Values estimated by a neural network for possibly hypothetical materials (not simulated directly).

CsLuCr₂O₈ (P-3m1), calculated at 300 K by ML-DFT-r2SCAN -> lattice thermal conductivity without isotope scattering 1.09 W/mK
SrZnCoF6 (P-31c) by ML-DFT-HSE06 -> predicted band gap 5.16 eV
CsBr₄Cl (I4₁/amd) by ML-r2SCAN+rVV10 -> E_f -0.73 eV/atom
TlIn₇Te₄Se₁₆ (I-4) by ML-DD-r2SCANH with spin-orbit coupling -> predicted band gap 1.81 eV
Li2Sc2O (Fd-3m) by ML-r2SCAN+rVV10 -> predicted band gap 0.00 eV
Nb₂MoO₈ (P1), Zr substituting for Nb, at the chemical potential limit most favorable to the defect by ML-r2SCAN with HSE06 band edges (remark: further charges may be stable) -> formation energy with the Fermi level at midgap 0.72 eV
CuPd(110) bonded to zabuyelite-type lithium carbonate (001) by ML-r2SCAN+rVV10 (remark: this method failed a lab check) -> ideal work of separation 0.50 J/m2
KLaTe₄ (P4/nbm), K vacancy, at the chemical potential limit most favorable to the defect by ML-r2SCAN+rVV10 with HSE06 band edges (remark: further charges may be stable) -> formation energy with the Fermi level at midgap -0.11 eV